Estimated by a model fitted to DFT

anatase TiO2 (space group I41/amd), S on O's site next to interstitial Ni by ML-estimated DFT-HSE06 → binding energy (positive if they attract) (between neutral defects) 0.24 eV
zinc-blende GaAs, pair made of the Cu interstitial and Cl at the As position by ML-predicted DFT-HSE06 → binding energy (positive if they attract) (Cl_As(0) + Cu_i(-1) → Cl_As–Cu_i(-1)) 0.82 eV
cubic Sc2O3, pair made of the O self-interstitial and Sn at the Sc position by ML-estimated DFT-HSE06 (remark: shallow levels aren't counted) → transition level above valence band (+1/-1) 2.01 eV
rhombohedral TaLiO3 (space group R3c), diffusion of interstitial Bi, rhombohedral, charge state +1 by ML-DFT-r2SCAN → migration barrier 1.3 eV
diamond cubic Si, pair made of the C interstitial and the Be interstitial by estimated DFT-HSE06 → binding energy (positive if they attract) (Be_i(0) + C_i(0) → Be_i–C_i(0)) 2.11 eV
monoclinic ZrHfO4 (space group Pc), pair made of the O self-interstitial and Mg at the Zr position, modeled as an ordered alloy by surrogate DFT-HSE06 (remark: shallow levels aren't counted) → transition level above valence band (+1/0) 0.86 eV
monoclinic HfO2, pair made of Si at the O position and Re at the Hf position by ML-DFT-HSE06 (remark: shallow levels aren't counted) → transition level below conduction band (+3/+2) 3.2 eV
tetragonal TiSrO3 (space group I4/mcm), pair made of S at the O position and Ga at the Sr position by estimated DFT-HSE06 → binding energy (positive if they attract) (Ga_Sr(+1) + S_O(+6) + h⁺ → Ga_Sr–S_O(+8)) 0.77 eV